Within ML-r2SCAN+D3, amorphous As18Ga19Se63 (remark: a learned potential made the glass) is found to have an estimated gap without tail states of 1.59 eV. orthorhombic BaTaNiS<sub>3</sub> in Cmcm was studied in ML-HSE06, where its estimated band gap equals 0.00 eV. Within ML-r2SCAN+rVV10, monoclinic barium thiocyanate (Ba(SCN)<sub>2</sub>) in C2/c is found to have a hole mass of 4.0 m_e. Within ML-r2SCAN, tetragonal Ti<sub>10</sub>GaSb<sub>5</sub> in I422 is found to have a plasma frequency of 2.06 eV. Within ML-r2SCAN, the point defect V<sub>B</sub><sup>0</sup> in tetragonal Mg<sub>2</sub>Ir<sub>5</sub>SiB<sub>2</sub> in P4/mbm (B-rich) is found to have a formation energy of 1.18 eV. a (210)-oriented cubic La<sub>4</sub>SeBr<sub>5</sub> surface in Pm-3m was studied in ML-r2SCAN, where its work function equals 2.64 eV. triclinic BaMg<sub>3</sub>Se<sub>4</sub>O<sub>16</sub> in P-1 was studied in ML-HSE06, where its estimated band gap equals 5.73 eV. Within ML-r2SCAN+rVV10, CaAg3Cl3 in Pma2 is found to have an estimated band gap of 0.00 eV. Within ML-r2SCAN+rVV10, Si<sub>36.9</sub>La<sub>2.8</sub>O<sub>25.4</sub>N<sub>35</sub> glass (remark: a learned potential made the glass) is found to have a density of 3.13 g/cm³. tetragonal La<sub>4</sub>Y<sub>2</sub>Zn<sub>9</sub>Pt<sub>2</sub>Rh in P-4m2 was studied in ML-r2SCAN, where its resistivity at 300 K equals 76 μΩ cm. Within ML-r2SCAN, orthorhombic Y<sub>6</sub>AgAl<sub>2</sub> in Immm is found to have a plasma frequency of 1.40 eV. Within ML-HSE06, rhombohedral Cu<sub>2</sub>OsCl<sub>6</sub> in R-3 is found to have an estimated band gap of 0.92 eV. yttrium silicon aluminum scandium oxide glass (Y<sub>0.61</sub>Si<sub>0.22</sub>Al<sub>0.1</sub>Sc<sub>0.07</sub>O<sub>1.61</sub>) was studied in ML-r2SCAN (remark: a learned potential made the glass), where its formation energy equals -3.47 eV/atom. (Al,Ge)O<sub>x</sub>-inserted amorphous SiO<sub>2</sub>/HfO<sub>2</sub> (inserted cations: 50% Al, 50% Ge) was studied in ML-r2SCAN (remark: a learned potential made the glass; this method failed a lab check; the HfO2 is largely crystalline), where its threshold shift equals 0.121 V. a (01-18)-oriented rhombohedral Se<sub>2</sub>Co<sub>4</sub>NiSi surface in R-3m was studied in ML-r2SCAN, where its adsorption energy of O by r2SCAN equals 0.14 eV. Ge<sub>30.6</sub>Sc<sub>5.8</sub>O<sub>50.9</sub>N<sub>12.7</sub> glass was studied in an ML model of a learned potential, where its density equals 3.77 g/cm³.